Machine-learning estimates, not calculations

compound & space group & system & theory & result \\
\hline
cubic indium monophosphide & F$\bar{4}$3m & $\mathrm{Li_{i}}$-$\mathrm{O_{i}}$ & ML-predicted HSE06 & E$_b$ (neutral pair from neutral constituents, isolated defects minus complex) 0.28 eV \\
hafnon (hafnium(IV) silicate) & - & $\mathrm{Y_{Hf}}$-$\mathrm{Zn_{Hf}}$ & ML-HSE06 & E$_b$ (($\mathrm{Y_{Hf}}$-$\mathrm{Zn_{Hf}}$)$^{3-}$ from $\mathrm{Y_{Hf}}^{-}$ + $\mathrm{Zn_{Hf}}^{2-}$, isolated defects minus complex) -0.55 eV \\